Predictions of a model fitted to DFT (not first-principles results)

We ran ML-r2SCAN on the (010) surface of AgLiMgGeTe4 (Pc) and found that its ionization energy is 5.5 eV.
We ran ML-r²SCAN with HSE06 band edges on TiRu on GaN(000-1) (remark: this method failed a lab check) and found that its n-type Schottky barrier is 1.1 eV.
We ran ML-r²SCAN with hybrid band edges on an amorphous ScₓB₁₋ₓN (x = 0.9) gate dielectric on gallium nitride (remark: a learned potential made the glass; this method failed a lab check) and found that its electron injection barrier is 0.4 eV.
When F_O in cuprite red copper oxide is calculated with ML-HSE06 (remark: further charges may be stable), the (0/−1) defect level above the top of the valence band is 0.9 eV.